Estimates, from a fitted model

Columns: ML-estimated lattice constant a [angstroms]; ML-estimated Debye temperature [K]; ML-estimated polycrystalline shear modulus [gigapascals]; ML-estimated total thermal conductivity [W/m·K]
Na3RhBr6O12 (R-3m) = 9.2 213 13 1.28
yttrium dibromide (YBr2) (P63/mmc) = 4.06 179 11 1.69
KGaFeC6O6 (P-31c) = 8.4 346 17 2.91
CsPb2Cl2.26Br2.74 (I4/mcm) = 7.9 122 8 0.326
TbAs3O9 (I-43d) = 9.1 397 40 3.64
terbium scandium germanide TbSc2Ge2 (I4/mmm) = 5.28 354 57 7.2
nickel niobium selenide NiNb2Se6 (P42/mnm) = 4.57 221 25 3.49
Ba2GaTeO6 (Fm-3m) = 7.7 462 80 4.46
K2NaY0.01In0.99F6 (Fm-3m) = 9.1 336 22 2.40
Li-In-Ni compound LiIn2Ni (Fm-3m) = 6.23 269 36 74
Li2SrSiS4 (I-42m) = 6.5 347 25 2.35
potassium zinc manganese oxide K1.86Zn0.14Mn2O7 (Fd-3m) = 9.5 250 10 1.65
lanthanum chromium silicide La2Cr3Si4 (P41212) = 5.59 395 62 3.42
Mo-Os-Ru compound Mo3Os0.14Ru0.86 (Pm-3n) = 5.03 405 110 15.4
cobalt indium antimonide Co21In6Sb2 (Fm-3m) = 5.60 294 53 12.6
Fe-Co-Ni-Au compound FeCoNiAu (Fm-3m) = 4.57 280 53 45.7
ytterbium rhodium nickel silicide YbRh1.95Ni0.05Si2 (I4/mmm) = 4.06 337 71 24.3
Ba4Si20Cu3 (Pm-3n) = 10.3 378 42 10.1
platinum osmium arsenide PtOs4As12 (Im-3) = 8.1 361 90 8.1
Ni-Cu-V-Al compound Ni0.594Cu1.386V0.97Al1.05 (Fm-3m) = 5.88 363 60 14.8
TiAg2GeO5 (P4/nmm) = 6.7 320 31 1.26
Na6GeO4(SeO4) (I41/amd) = 8.2 431 31 2.18
Ni2FeH6 (Fm-3m) = 4.56 571 62 19.9
CaH3Na (Pm-3m) = 4.14 539 27 5.4
Na4SO5 (I4/m) = 8.1 456 27 2.62
RhSeF (P4/nmm) = 3.90 253 29 6.6
ordered La2GeSe3.5S1.5 (I41/amd) = 10.4 238 26 1.13
CrSb4Se8 (F-43m) = 7.7 181 16 0.71
Pr2BPd2 (P4/mbm) = 8.1 213 29 9.2
CuPdSe (P63/mmc) = 5.15 205 23 2.76
HfSnAg (P63/mmc) = 4.59 251 49 12.5
Zr-Hf-Zn compound Zr0.91Hf0.09Zn2 (Fd-3m) = 8.0 330 61 18.6